## interface of In<sub>0.4375</sub>Al<sub>0.5625</sub>As<sub>0.875</sub>P<sub>0.125</sub> with In<sub>0.375</sub>Ga<sub>0.625</sub>P, strained to GaAs (001)
ML-HSE06+SOC results
remark: this method failed a lab check
valence band step from In<sub>0.375</sub>Ga<sub>0.625</sub>P to In<sub>0.4375</sub>Al<sub>0.5625</sub>As<sub>0.875</sub>P<sub>0.125</sub>: 0.23 eV

## interface of ZnS with Si<sub>0.75</sub>Ge<sub>0.25</sub>, strained to GaAs (001)
ML-HSE06+SOC results
remark: this method failed a lab check
valence band step from Si<sub>0.75</sub>Ge<sub>0.25</sub> to ZnS: -1.38 eV

## interface of In<sub>0.25</sub>Al<sub>0.75</sub>P with In<sub>0.6875</sub>Al<sub>0.1875</sub>Ga<sub>0.125</sub>P, strained to GaAs (001)
ML-HSE06+SOC results
remark: this method failed a lab check
valence band step from In<sub>0.6875</sub>Al<sub>0.1875</sub>Ga<sub>0.125</sub>P to In<sub>0.25</sub>Al<sub>0.75</sub>P: -0.30 eV

## interface of In<sub>0.6875</sub>Ga<sub>0.3125</sub>As with In<sub>0.25</sub>Al<sub>0.75</sub>As<sub>0.25</sub>Sb<sub>0.75</sub>, strained to GaSb (001)
ML-HSE06+SOC results
remark: this method failed a lab check
valence band step from In<sub>0.25</sub>Al<sub>0.75</sub>As<sub>0.25</sub>Sb<sub>0.75</sub> to In<sub>0.6875</sub>Ga<sub>0.3125</sub>As: -0.08 eV